Machine-learning estimates, not calculations

FePt(100) covered by ScSi(001)
functional: ML-estimated r2SCAN+rVV10
work of separation: 3.96 J/m²

PtIn<sub>2</sub>(110) covered by YCu<sub>5</sub>(11-21)
functional: ML-estimated r2SCAN+rVV10
work of separation: 2.42 J/m²

Ba<sub>2</sub>ZrO<sub>4</sub>(001) covered by ScS(100)
functional: ML-estimated r2SCAN+rVV10
remark: this method failed a lab check: work of separation
work of separation: 0.58 J/m²

La<sub>2</sub>GeI<sub>2</sub>(0001) covered by KErS<sub>2</sub>(0001)
functional: ML-estimated r2SCAN+rVV10
work of separation: 0.24 J/m²

Pt<sub>2</sub>Si(101) covered by Tb(10-10)
functional: ML-estimated r2SCAN+rVV10
work of separation: 3.8 J/m²

c-BN(110) covered by Pd<sub>3</sub>B(001)
functional: ML-estimated r2SCAN+rVV10
remark: this method failed a lab check: work of separation
work of separation: 1.28 J/m²

I41md NbAs(001) on Cmcm ZrGe2(001)
functional: ML-estimated r2SCAN+rVV10
work of separation: 3.57 J/m²

CoPt(001) covered by V<sub>5</sub>Si<sub>3</sub>(100)
functional: ML-estimated r2SCAN+rVV10
work of separation: 4.99 J/m²

trigonal SiO<sub>2</sub>(10-11) covered by AlInAs<sub>2</sub>(100) [zincblende (110)]
functional: ML-estimated r2SCAN+rVV10
work of separation: 1.52 J/m²

AgCoO<sub>2</sub>(0001) covered by YPt<sub>3</sub>(111)
functional: ML-estimated r2SCAN+rVV10
remark: this method failed a lab check: work of separation
work of separation: 2.83 J/m²

PtSn(10-10) covered by CoGe(110)
functional: ML-estimated r2SCAN+rVV10
work of separation: 1.89 J/m²

CoSi<sub>2</sub>(111) covered by TaTe<sub>2</sub>(20-1)
functional: ML-estimated r2SCAN+rVV10
work of separation: 0.67 J/m²